Machine-learning estimates, not calculations

When Si-terminated W$_5$Si$_3$(110) with an Al(001) overlayer is calculated with surrogate r2SCAN+rVV10 (remark: this method has passed no lab check, and failed one on pairs that react), the ideal work of separation is 2.1 J m-2.
When Pnnm NiSb2(010) on Fm-3m La(100) is calculated with surrogate r2SCAN+rVV10, the ideal work of separation is 2.33 J m-2.
When Nb$_2$Se(001) [C2/m]/Co(111) [Fm$\bar{3}$m] is calculated with surrogate r2SCAN+rVV10, the ideal work of separation is 2.21 J m-2.
We ran surrogate r2SCAN+rVV10 on MgTi$_2$O$_5$(110) [Cmcm]/CaSb$_2$O$_6$(10$\bar{1}$2) [P$\bar{3}$1m] and found that its ideal work of separation is 1.38 J m-2.
When Fm-3m Ni(110) on P63/mcm Zr5Si3(10-10) is calculated with surrogate r2SCAN+rVV10, the ideal work of separation is 4.27 J m-2.
We ran surrogate r2SCAN+rVV10 on FeNi(001) [P4/mmm]/Zr(0001) [P6$_3$/mmc] and found that its ideal work of separation is 3.87 J m-2.
When LiBr(100) [Fm$\bar{3}$m]/CaGeN$_2$(001) [I$\bar{4}$2d] is calculated with surrogate r2SCAN+rVV10, the ideal work of separation is 0.85 J m-2.
When Fd-3m YNi2(110) on P63/mmc Pt2B(0001) is calculated with surrogate r2SCAN+rVV10, the ideal work of separation is 4.18 J m-2.
We ran surrogate r2SCAN+rVV10 on Ag(110) [Fm$\bar{3}$m]/AlAsO$_4$(10$\bar{1}$2) [P3$_1$21] (remark: this method failed a lab check: work of separation) and found that its ideal work of separation is 1.87 J m-2.
We ran surrogate r2SCAN+rVV10 on PdSi(111) with a RuAl(110) overlayer (remark: this method has passed no lab check, and failed one on pairs that react) and found that its ideal work of separation is 3.59 J m-2.
When Si$_2$N$_2$O(110) [Cmc2$_1$]/AgInS$_2$(101) [I$\bar{4}$2d] is calculated with surrogate r2SCAN+rVV10, the ideal work of separation is 0.76 J m-2.
We ran surrogate r2SCAN+rVV10 on Ti$_5$Si$_4$(100) [P4$_1$2$_1$2]/NbAs$_2$(001) [C2/m] and found that its ideal work of separation is 3.3 J m-2.
When Be(0001) on TaN-ended Ta2N(10−11) (ε-Fe2N structure) is calculated with surrogate r2SCAN+rVV10 (remark: this method has passed no lab check, and failed one on pairs that react), the ideal work of separation is 2.66 J m-2.
We ran surrogate r2SCAN+rVV10 on TaSi$_2$(0001) [P6$_4$22]/CdAs$_2$(100) [I4$_1$22] (remark: this method failed a lab check: work of separation) and found that its ideal work of separation is 1.56 J m-2.
We ran surrogate r2SCAN+rVV10 on AlB$_2$(10$\bar{1}$2) [P6/mmm]/NiO(100) [Fm$\bar{3}$m] (remark: this method failed a lab check: work of separation) and found that its ideal work of separation is 1.88 J m-2.
When Tb(10$\bar{1}$0) [P6$_3$/mmc]/Ti$_3$Al(10$\bar{1}$0) [P6$_3$/mmc] is calculated with surrogate r2SCAN+rVV10, the ideal work of separation is 2.9 J m-2.
When TiTc(100) [Pm$\bar{3}$m]/Mo$_5$Ge$_3$(100) [I4/mcm] is calculated with surrogate r2SCAN+rVV10, the ideal work of separation is 3.99 J m-2.
We ran surrogate r2SCAN+rVV10 on Amm2 SrNb6O16(010) on Fm-3m LiBr(100) and found that its ideal work of separation is 0.54 J m-2.
When CuSe$_2$(101) [Pnnm]/Ru(10$\bar{1}$0) [P6$_3$/mmc] is calculated with surrogate r2SCAN+rVV10, the ideal work of separation is 3.18 J m-2.
When YSi$_2$(11$\bar{2}$0) [P6/mmm]/PtSb(10$\bar{1}$1) [P6$_3$/mmc] is calculated with surrogate r2SCAN+rVV10, the ideal work of separation is 2.34 J m-2.
When P63/mmc RhTe(10-10) on R-3m PtCoO2(11-20) is calculated with surrogate r2SCAN+rVV10, the ideal work of separation is 1.19 J m-2.
We ran surrogate r2SCAN+rVV10 on ZrSi(001) [Cmcm]/Pr(0001) [P6$_3$/mmc] and found that its ideal work of separation is 2.46 J m-2.
When InGaN$_2$(010) [Pmc2$_1$] [wurtzite (10-10)]/SnWO$_4$(010) [Pnna] is calculated with surrogate r2SCAN+rVV10, the ideal work of separation is 0.98 J m-2.
We ran surrogate r2SCAN+rVV10 on HgCdTe$_2$(100) [P$\bar{4}$m2] [zincblende (110)]/OsAl$_2$(110) [I4/mmm] and found that its ideal work of separation is 1.51 J m-2.